Estimates, from a fitted model

For each compound: ML-estimated indentation hardness [HV]; ML-estimated enthalpy of formation [eV/atom]
SrLaCuS₃: 270 -1.95
Au₃Ge₂Cl₅O₆: 260 -0.75
SrGa₂P₄O₁₄: 800 -2.63
Cu₁.₁Pt₀.₈₃Pd₀.₁₂₆Ni₀.₀₁₄Bi₀.₉₇S₂.₉₆: 150 -0.40
PdCrS2: 400 -0.68
RbB3BrCl9: 80 -1.28
W0.7Mo0.3C: 2600 -0.23
Al₃Sc₀.₉Zr₀.₁: 200 -0.48
CeHfSc: 140 -0.08
FeSiCoSe: 665 -0.34
Mn₃Al₄: 640 -0.26
NbWC2 (Fm-3m): 1900 -0.37
Sn₂Mo₂ZrS₅: 250 -0.93
AlPMo: 731 -0.63
Hf₃AlC₂: 900 -0.90
Mn₅O₃: 676 -1.41
Cs₂H₄Ru: 190 -0.28
V₀.₀₄Ti₀.₉₆O₂: 800 -3.24
Mg(NO₃)₂: 110 -0.97
Cd2Ge (Fm-3m): 220 0.01
GdSbO₄: 694 -2.66
Cr₂AgB₂: 1100 -0.21
CFeInSc: 506 -0.40
TaB6: 2600 -0.16